Surrogate-model predictions

estimated HSE06 run on alpha-quartz O2Si (P3221, no. 154), C-on-O substitution adjacent to a Cd-on-Si substitution (remark: shallow levels aren't counted) finished: transition level above valence band (0/-1) = 4.18 eV
estimated HSE06 run on m-HfO2, S-on-O substitution adjacent to interstitial Ni (remark: shallow levels aren't counted) finished: transition level above valence band (+1/0) = 3.19 eV
ML-predicted HSE06 run on 4H-CSi, Ga-on-Si substitution adjacent to a Ta-on-Si substitution (remark: shallow levels aren't counted) finished: transition level above valence band (0/-1) = 2.78 eV
estimated HSE06 run on corundum (Al2O3), N-on-O substitution adjacent to interstitial F (remark: shallow levels aren't counted) finished: transition level above valence band (0/-1) = 3.03 eV
surrogate HSE06 run on beta-Ga2O3, P-on-O substitution adjacent to an O-site vacancy (remark: shallow levels aren't counted) finished: transition level above valence band (+3/+1) = 1.8 eV
ML-HSE06 run on 2H-AlN, P-on-Al substitution adjacent to interstitial Mn (remark: shallow levels aren't counted) finished: transition level above valence band (-1/-2) = 5.01 eV